Surrogate-model predictions

P-3m1 PtS2(0001) on F-43m BAs(111)B
functional: ML-predicted r2SCAN+rVV10
interface separation energy: 0.91 J/m2